Approximate values from a learned model for materials that may not exist (not first-principles results):

Within ML-r²SCAN, the Mg16Cd7SnTe8Se16 (13-1) surface (space group Pm) is found to have a surface formation energy of 0.36 J/m^2.